Estimates from a network trained on simulations for possibly hypothetical materials:

ML-r²SCAN+rVV10 run on a-(Ta2O5)0.325(TiO2)0.543(HfO2)0.132 (remark: a learned potential made the glass) finished: Young's modulus = 104 GPa
ML-r²SCAN+rVV10 run on a-(SnO2)0.692(In2O3)0.099(ZnO)0.132(HfO2)0.077 (remark: a learned potential made the glass) finished: Young's modulus = 124 GPa
ML-r²SCAN+rVV10 run on a-Pb66Se14S20 (at.%) (remark: a learned potential made the glass) finished: Young's modulus = 25.5 GPa
ML-r²SCAN+rVV10 run on a-(HfO2)0.717(Al2O3)0.087(SiO2)0.163(ZrO2)0.033 (remark: a learned potential made the glass) finished: Young's modulus = 136 GPa